Q: What does ML-r2SCAN with HSE06's shift give for melt-quenched amorphous Te-In-Ga (23 at.% In and 22 at.% Ga, balance Te) (remark: a learned potential made the glass; this method failed a lab check)?
A: The estimated optical band gap Eg from the Tauc plot is 0.9 eV.

Q: What does ML-r2SCAN with HSE06's shift give for melt-quenched amorphous hafnium lanthanum silicon oxide (La/(Hf+La+Si) = 0.25, Si/(Hf+La+Si) = 0.13) (remark: a learned potential made the glass; this method failed a lab check)?
A: The estimated optical band gap Eg from the Tauc plot is 5.6 eV.

Q: What does ML-r2SCAN with HSE06's shift give for amorphous Co51Si22K14Ge13 oxide (remark: a learned potential made the glass; this method failed a lab check)?
A: The estimated optical band gap Eg from the Tauc plot is 4.2 eV.

Q: What does ML-r2SCAN with HSE06's shift give for melt-quenched amorphous Te-Sb-Zr-Ge (24 at.% Sb, 20 at.% Zr and 15 at.% Ge, balance Te) (remark: a learned potential made the glass; this method failed a lab check)?
A: The estimated optical band gap Eg from the Tauc plot is 0.9 eV.

Q: What does ML-r2SCAN with HSE06's shift give for melt-quenched amorphous SiAlON (30.6 at.% Si, 9.7 at.% Al, 27.5 at.% O and 32.2 at.% N) (remark: a learned potential made the glass; this method failed a lab check)?
A: The estimated optical band gap Eg from the Tauc plot is 5.1 eV.

Task: estimate the ML-r2SCAN with HSE06's shift result for melt-quenched amorphous SiCaON (33.2 at.% Si, 2.1 at.% Ca, 56.9 at.% O and 7.8 at.% N) (remark: a learned potential made the glass; this method failed a lab check).
Answer: estimated optical band gap Eg from the Tauc plot 6.2 eV

Q: What does ML-r2SCAN with HSE06's shift give for melt-quenched amorphous tin gallium tungsten indium oxide (Ga/(Sn+Ga+W+In) = 0.27, W/(Sn+Ga+W+In) = 0.14, In/(Sn+Ga+W+In) = 0.03) (remark: a learned potential made the glass; this method failed a lab check)?
A: The estimated optical band gap Eg from the Tauc plot is 3.2 eV.

Q: What does ML-r2SCAN with HSE06's shift give for melt-quenched amorphous boron magnesium calcium oxide (Mg/(B+Mg+Ca) = 0.15, Ca/(B+Mg+Ca) = 0.14) (remark: a learned potential made the glass; this method failed a lab check)?
A: The estimated optical band gap Eg from the Tauc plot is 7.0 eV.